compound; space group; system; theory; remark; result
ordered Hg₀.₅Zn₀.₅Te; Pm, #6; -; ML-r2SCAN and r2SCAN+rVV10; -; static dielectric constant 15.2
MgSiTeAsSe; Cc, #9; -; ML-r2SCAN+rVV10; -; hole mass 0.85 m_e
CaAl₇Zn₁₄Cu₇Pd₁₇; Pmmn, #59; neutral missing Pd atom, Pd-rich; ML-DFT-r2SCAN; -; formation energy 1.11 eV
AuMnGe₃; P6₃/mmc, #194; (101̄1) surface plane; ML-DFT-r2SCAN; -; work function 4.51 eV
BaV2TeO8; P21/c; N on O's site, in the growth that favours it most; ML-r2SCAN with HSE06 band edges; further charges may be stable; formation energy with Fermi level in mid gap 3.38 eV
Ag₂PdO₃; R3c, #161; (011̄2) surface plane, from the bulk band edges; ML-DFT-r2SCAN; -; ionization energy 5.62 eV
HfMoB₂; Amm2, #38; -; ML-r2SCAN+rVV10; -; shear modulus 209 GPa
NbS₂/1L GaSe contact; -; -; ML-r2SCAN+rVV10; -; unrelaxed work of separation 0.27 J/m²
P4/mmm CoPt(100) on Cmcm Sr3Sn2O7(100); -; -; ML-r2SCAN+rVV10 with HSE06 band edges; this method failed a lab check; electron barrier 0.50 eV
Ba0.5Sr0.5TiO3/CaSnO3 on SrTiO3(001); -; -; an ML model of a dielectric-dependent hybrid with spin–orbit coupling; this method failed a lab check; hole barrier from the first layer into the second 1.15 eV
Cu(111)–YF₃(001) interface; -; -; ML-r2SCAN+rVV10; this method failed a lab check; work of separation 0.59 J/m²
Cs₃MoAu; C2, #5; -; ML-DFT-r2SCAN; -; predicted band gap 0.00 eV
TiS on AlN(000-1); -; -; ML-r2SCAN with HSE06 band edges; this method failed a lab check; electron barrier 1.80 eV
CuGa₃Se₅; P1, #1; -; ML-r2SCAN+rVV10; -; formation energy -0.63 eV/atom
Y₂PtSb₂; R3m, #160; -; ML-DFT-r2SCAN; -; predicted band gap 0.00 eV
ZnMn₃; Imma, #74; -; ML-DFT-r2SCAN; -; plasma frequency 3.17 eV
cubic BeS(110) on a hexagonal LaSeF(101̄2) substrate, coincidence cell 2; -; -; ML-r2SCAN+rVV10 with HSE06 band edges; -; valence offset (film less substrate) -0.53 eV
Sr₂Y₂Se₅; P4/mmm, #123; -; ML-DFT-r2SCAN; -; mean linear thermal expansion at 300 K 13.3 ppm/K
C₄H₃N₃O₄; P2₁/c, #14; -; ML-r2SCAN+rVV10; -; formation energy -0.26 eV/atom
wolfram; Im3̄m, #229; isolated Si solute atom; ML-DFT-r2SCAN; -; heat of solution from its element 0.53 eV
I4/mmm NbGa3(101) on P63mc ZnO(11-20); -; -; ML-r2SCAN+rVV10 with HSE06 band edges; this method failed a lab check; electron barrier -0.03 eV
Bi₂NbO₅; P1̄, #2; -; ML-r2SCAN+rVV10; -; formation energy -2.00 eV/atom
amorphous Ta0.7La0.3O1.89P0.21 on GaN; -; -; ML-r2SCAN with hybrid band edges; "a learned potential made the glass; this method failed a lab check"; electron barrier 1.63 eV
Fm-3m Cu(100) on P4mm BaTiO3(100); -; -; ML-r2SCAN+rVV10 with HSE06 band edges; this method failed a lab check; electron barrier 0.09 eV